These calculated values have been blurred a little, so none is exact.

The E$_{m}$ along [0 1 0] obtained with approximate HSE06 hybrid DFT for P migration by the interstitial mechanism in YF3 (Pnma, orthorhombic, charge +5) (remark: 1 of the search's elastic bands or relaxations gave no result, which could hide a lower path) is about 2.5 eV.
The E$_{m}$ along [0 0 1] for F migration by the interstitial mechanism in GeO2 (P3121, α-quartz, charge +1), according to approximate HSE06 hybrid DFT, is 1.3 eV.
Next is carbon diffusing interstitially in platinum (Pt) (Fm$\bar{3}$m, fcc), where approximate r2SCAN meta-GGA puts the 3D migration energy barrier E$_{m}$ at 1.52 eV.
When Zn migration by the interstitial mechanism in YF3 (Pnma, orthorhombic, charge 0) is treated with approximate HSE06 hybrid DFT, the E$_{m}$ along [0 1 0] is 0.89 eV.
Checked the approximate HSE06 hybrid DFT 3D migration energy barrier E$_{m}$ for antimony diffusing interstitially in zinc telluride (ZnTe) (F$\bar{4}$3m, zinc-blende, +1 charge state) and got 1.10 eV.
The short answer is that the approximate r2SCAN meta-GGA 3D migration energy barrier E$_{m}$ for migration of the $\mathrm{Y_{Al}}$–$\mathrm{V_{Al}}$ pair in alumina (Al$_{2}$O$_{3}$) (R$\bar{3}$c, corundum, -3 charge state) is about 2.4 eV.
As for fluorine diffusing interstitially in silicon (Si) (Fd$\bar{3}$m, diamond-cubic, +1 charge state) (remark: At the lowest form or the saddle a carrier is only weakly bound, and spreads over much of the supercell), the 3D migration energy barrier E$_{m}$ with approximate r2SCAN meta-GGA comes out at about 1.97 eV.
